Estimates, from a fitted model

Columns: ML-estimated high-frequency relative permittivity; ML-estimated modulus of rigidity [GPa]
CoBr3 5.2 9
Cs3PrSb2 (P-3m1, #164) 6.8 6.8
ZrI4 (C2/c) 5.1 6.7
LiNbSiTe3O14 3.7 42
YbAuSe2 9 19
Mg2Sn0.9Ge0.1 16 33
Au2CuO4 6.7 38
Co0.93Zn0.07Fe2O4 5.5 61